Predictions of a model fitted to DFT for possibly hypothetical materials (not first-principles results):

| crystal | space group | system | theory | remark | energy of defect formation with the Fermi level at the gap centre [eV] |
|---|---|---|---|---|---|
| Bi2SSe2 | R3m | Sn dopant on a Bi site (SnBi), growth conditions giving the lowest defect formation energy | ML-r2SCAN+rVV10 with HSE06 band edges | further charges may be stable | 0.23 |